Surrogate-model predictions

Calculations on Pnnm Bi2O2S(110) on R-3m GeSb2Te4(0001) with ML-r²SCAN+rVV10 yield a separation work of 0.3 J/m^2. Calculations on hexagonal Co(0001) on a Ba2CaWO6(110) substrate with ML-r²SCAN+rVV10 (remark: this method failed a lab check: work of separation) yield a separation work of 1.1 J/m^2. Calculations on YB4(001) on a Pt(111) substrate with ML-r²SCAN+rVV10 yield a separation work of 4.4 J/m^2. With ML-r²SCAN+rVV10, we obtain for Pm-3m ZrRh3(100) on Pm-3n Mo3Ge(100) a separation work of 5.1 J/m^2. Calculations on FeSi2(010) on an InF3(10-14) substrate with ML-r²SCAN+rVV10 yield a separation work of 1.6 J/m^2. Calculations on MgPd(110) on an Y2BiO2(103) substrate with ML-r²SCAN+rVV10 yield a separation work of 1.5 J/m^2. With ML-r²SCAN+rVV10, we obtain for Fd-3m YPt2(110) on Pm-3m HfIr3(100) a separation work of 4 J/m^2. With ML-r²SCAN+rVV10, we obtain for Pt(001) in contact with HfSi2(111) (remark: this method has passed no lab check, and failed one on pairs that react) an ideal work of separation (W_sep) of 4.7 J/m^2. Calculations on P6222 NbSi2(10-10) on Fm-3m ZrN(100) with ML-r²SCAN+rVV10 yield a separation work of 2.6 J/m^2. Calculations on TiIr3(110) on a ScPt3(100) substrate with ML-r²SCAN+rVV10 yield a separation work of 4.9 J/m^2. With ML-r²SCAN+rVV10, we obtain for NbB2(0001) on a TcP3(100) substrate (remark: this method failed a lab check: work of separation) a separation work of 5.1 J/m^2. Calculations on Ni3Si(100) on a MgF2(100) substrate with ML-r²SCAN+rVV10 (remark: this method failed a lab check: work of separation) yield a separation work of 0.6 J/m^2. Calculations on Y(0001) in contact with Si-terminated RuSi(111) with ML-r²SCAN+rVV10 (remark: this method has passed no lab check, and failed one on pairs that react) yield an ideal work of separation (W_sep) of 3.6 J/m^2. With ML-r²SCAN+rVV10, we obtain for Ti3AlC2(0001) on a CuGaS2(101) substrate (remark: this method failed a lab check: work of separation) a separation work of 3.2 J/m^2. Calculations on I4/mcm Hf2Ge(101) on P6/mmm TiB2(0001) with ML-r²SCAN+rVV10 yield a separation work of 4.5 J/m^2. Calculations on P63/mmc Ta2AlC(0001) on R-3m RbDyO2(10-11) with ML-r²SCAN+rVV10 (remark: this method failed a lab check: work of separation) yield a separation work of 0.7 J/m^2. With ML-r²SCAN+rVV10, we obtain for cubic GeTe(110) on a LiCl(100) substrate a separation work of 0.3 J/m^2. With ML-r²SCAN+rVV10, we obtain for NbTe2(10-1) on a LiPd(10-11) substrate a separation work of 1.2 J/m^2. With ML-r²SCAN+rVV10, we obtain for RuAl(110) in contact with VN(110) (remark: this method has passed no lab check, and failed one on pairs that react) an ideal work of separation (W_sep) of 3.7 J/m^2. With ML-r²SCAN+rVV10, we obtain for TmOI(001) on an YOF(0001) substrate a separation work of 0.2 J/m^2. Calculations on Ru(10-10) on a PrMg(100) substrate with ML-r²SCAN+rVV10 yield a separation work of 3.9 J/m^2. Calculations on YPt3(111) on a LaB6(111) substrate with ML-r²SCAN+rVV10 yield a separation work of 3.9 J/m^2. Calculations on K(100) on a NaMgAs(101) substrate with ML-r²SCAN+rVV10 (remark: this method failed a lab check: work of separation) yield a separation work of 0.4 J/m^2. Calculations on AlB2(10-11) on a CdZnTe2(112) [zincblende (110)] substrate with ML-r²SCAN+rVV10 (remark: this method failed a lab check: work of separation) yield a separation work of 0.6 J/m^2.